* MgZn3Ni14 [P2/c]: ML-GGA-PBEsol bulk resistivity at room temperature 6.9 uOhm cm
* Pa2AgCl [P-3c1]: ML-GGA-PBEsol bulk resistivity at room temperature 73 uOhm cm
* Sc3Zr2Co2 [C2/m]: ML-r²SCAN bulk resistivity at room temperature 97 uOhm cm
* YZrMo4 [F-43m]: ML-r²SCAN bulk resistivity at room temperature 20.4 uOhm cm
* Sr4La4MgZn [I4/mmm]: ML-r²SCAN bulk resistivity at room temperature 113 uOhm cm
* MnFeAl [P-62m]: ML-PBEsol + spin-orbit coupling bulk resistivity at room temperature 52 uOhm cm
* Ti2InC [P63/mmc]: ML-r²SCAN bulk resistivity at room temperature 11.5 uOhm cm
* Cs2Ca3Si3Pd15 [P4/mmm]: ML-r²SCAN bulk resistivity at room temperature 21.0 uOhm cm
* Ca8Ni3Sn9N8 [R3]: ML-GGA-PBEsol bulk resistivity at room temperature 61 uOhm cm
* Hf4C3 [R3m]: ML-r²SCAN bulk resistivity at room temperature 35.3 uOhm cm
* ThCo [P4/mmm]: ML-PBEsol + spin-orbit coupling bulk resistivity at room temperature 17.5 uOhm cm
* Ba2Zr5Mn7CuSi4 [Cmcm]: ML-r²SCAN bulk resistivity at room temperature 148 uOhm cm
* Sc2PdCu2 [I4/mmm]: ML-r²SCAN bulk resistivity at room temperature 13.9 uOhm cm
* ZnCuAl4 [I4/mmm]: ML-r²SCAN bulk resistivity at room temperature 5.1 uOhm cm
* NiAuAl3 [Cmcm]: ML-GGA-PBEsol bulk resistivity at room temperature 8.6 uOhm cm
* LaMnGe3 [I4mm]: ML-r²SCAN bulk resistivity at room temperature 51 uOhm cm
* SrPd4Sn2 [I4/mmm]: ML-r²SCAN bulk resistivity at room temperature 20.6 uOhm cm
* NaSrTe2O6 [R-3]: ML-r²SCAN bulk resistivity at room temperature 76 uOhm cm
* Ca2PdAu [P21/m]: ML-r²SCAN bulk resistivity at room temperature 10.5 uOhm cm
* Cr4GaGe3 [R3]: ML-r²SCAN bulk resistivity at room temperature 109 uOhm cm
* LaPd2O [P63/mmc]: ML-r²SCAN bulk resistivity at room temperature 38.4 uOhm cm
* Ba3NbSn2Ge2 [P3m1]: ML-PBEsol + spin-orbit coupling bulk resistivity at room temperature 130 uOhm cm
* Sc3Se4 [Cmmm]: ML-r²SCAN bulk resistivity at room temperature 27.4 uOhm cm
* TiPt6Ga [R-3]: ML-r²SCAN bulk resistivity at room temperature 36.8 uOhm cm
* Th [Fm-3m]: ML-r²SCAN bulk resistivity at room temperature 12.5 uOhm cm
* Ni4GeSi3 [P21/m]: ML-r²SCAN bulk resistivity at room temperature 10.2 uOhm cm
* Cr4Si3 [Cmcm]: ML-r²SCAN bulk resistivity at room temperature 98 uOhm cm
* Y3Ta3As4S9 [P6322]: ML-GGA-PBEsol bulk resistivity at room temperature 47 uOhm cm
* Hf3P [Pnma]: ML-GGA-PBEsol bulk resistivity at room temperature 130 uOhm cm
* Au3Al [C2/m]: ML-PBEsol + spin-orbit coupling bulk resistivity at room temperature 10.7 uOhm cm
* Pd3Te4 [P-3m1]: ML-r²SCAN bulk resistivity at room temperature 27.4 uOhm cm
* Ca3SnGe2 [P6/mmm]: ML-PBEsol + spin-orbit coupling bulk resistivity at room temperature 55 uOhm cm